These calculated values have been blurred a little, so none is exact

approximate HSE06 predicts that the C(O)-Mg(Hf) complex in baddeleyite-type hafnium oxide has a transition level above valence band (+2/+1) of 2.89 eV.